Estimates, from a fitted model

Each compound, then its ML-estimated band gap [eV]
Al0.38Ga1.62O3: 5.22
Nb0.8O4SmTa0.2: 4.63
LaZn0.9Cd2.1P3: 0.70
LiIn(Te2O5)2: 3.85
Sr3Sc2As4S16: 2.21
Ho3Zn0.35Mg0.15SiS7: 2.73
RbGdZnTe3: 2.04
Fe3.97Ga0.03P6O21: 2.87
Al4As3Sb: 1.74
B0.03Ga0.97VI5O16: 2.98
In1.68Cu0.32Se2.01: 1.04
Cs0.8Li0.2Nb3Bi4O12: 3.07
Na0.9Cs0.1GaO2: 4.60
BaMg2N2: 2.32
monoclinic VSnSe6 [C2/m]: 0.81
Cu2ZnSnS2Se2: 1.28